Machine-learning estimates, not calculations

Task: estimate the ML-estimated HSE06 result for the nearest-neighbour configuration of Mn substituting for Al and Mn substituting for Al in w-AlN.
Answer: binding energy of the neutral pair 0.52 eV

Task: estimate the ML-predicted HSE06 result for substitutional Sr on the Hf site adjacent to the Se_O substitutional defect in monoclinic HfO2 in P21/c.
Answer: binding energy of the complex formed via Se_O(+2) + Sr_Hf(0) → Se_O–Sr_Hf(+2) 3.04 eV